# A fitted model's guesses for possibly hypothetical materials

C6H15BrCl3NaO3 (#159) by ML-r²SCAN+rVV10 => vibrational contribution to the free energy at 50 K 199.2 meV/atom
In2VCl2F2 (#5) by ML-r²SCAN+U+rVV10 shifted to the HSE06 gap => predicted onset–gap separation (E_onset − E_gap) 0.325 eV
La3GdGe2S2 (#141) by ML-r²SCAN+rVV10 => imaginary part of the interband dielectric function at 0.75 eV 17.7
HoAgO2 (#96) by ML-r²SCANh, of the electrons alone, at long wavelengths => birefringence 0.025
Ca7SeBr12 (#148) by ML-r²SCAN with spin–orbit coupling => linear-in-k valence-band spin-splitting parameter 0.0000 eV Å
Zr2NiSi (#11) by ML-r2SCAN => plasma frequency along the direction where it is highest 3.87 eV
Hf5Si3(0001) on a CoSi2(110) substrate by ML-r²SCAN+rVV10 => contact potential difference V_CPD -1.66 eV
La2Y3Ge5Pd6 (#13) by ML-r2SCAN => visible transmittance T_vis at a film thickness of 10 nm 35.1 %
MgTi15B18C4Se (#187) by ML-r2SCAN => imaginary part of the interband dielectric function at 1.25 eV 26.0
AlCu7 (Fm-3m) by ML-r2SCAN => DOS(EF) 0.275 per eV per atom
Li3Sc2Zn2CuO8 (#11) by ML-r²SCAN shifted to the HSE06 gap => Abbe number 7.1
NASICON-type NaHf2(AsO4)3, at a temperature of 300 K by ML-r2SCAN => percentage contribution of tunneling to thermal conductivity 34.2